Estimates for ideal, clean interfaces

HoMg(100) [Pm-3m]/PrN(100) [Fm-3m] interface by ML-predicted r²SCAN+rVV10 (remark: this method failed a lab check: work of separation) => ideal work of separation 2.51 J/m^2
WSi2(110) [I4/mmm]/Mg4Ta2O9(0001) [P-3c1] interface by ML-predicted r²SCAN+rVV10 (remark: this method failed a lab check: work of separation) => ideal work of separation 0.89 J/m^2
ZrC(100) [Fm-3m]/LaOBr(001) [P4/nmm] interface by ML-predicted r²SCAN+rVV10 (remark: this method failed a lab check: work of separation) => ideal work of separation 0.35 J/m^2
MoC(10−10)–Li(110) interface by ML-predicted r²SCAN+rVV10 (remark: this method has passed no lab check, and failed one on pairs that react) => ideal work of separation 2.97 J/m^2